crystal	space group	case	functional	remark	result
LaKPo2	R-3m, no. 166	-	ML-r2SCAN	-	static dielectric constant 13.2
BiOCl monolayer/In(101)	-	-	ML-r2SCAN+rVV10 with HSE06 band edges	this method failed a lab check	electron barrier -0.31 eV
a-SiAlON (22 at.% Si, 17.3 at.% Al, 41.8 at.% O and 18.8 at.% N)	-	-	ML-r2SCAN	a learned potential made the glass	static dielectric constant 7.22
crystalline Zr3MoC4 on amorphous Al2O3	-	-	ML-r2SCAN	a learned potential made the glass; this method failed a lab check	effective work function 3.91 eV
Pm-3m ScAl3(100)/P42/mnm SnO2(100) stack	-	-	ML-r2SCAN+rVV10 with HSE06 band edges	this method failed a lab check	electron barrier -0.61 eV
CuNiHfO4	P4/nmm	at 300 K	ML-r2SCAN+U	-	isotopically pure lattice thermal conductivity 6.3 W/(m K)
R-3m RbSmSe2(11-20)/Pnma GdAlO3(001) interface	-	-	ML-r2SCAN+rVV10 with HSE06 band edges	4f levels left out	valence offset (film less substrate) 2.16 eV
CaLi4Sr3As4	P-1, no. 2	-	ML-r2SCAN+rVV10	-	hole mass 0.50 m_e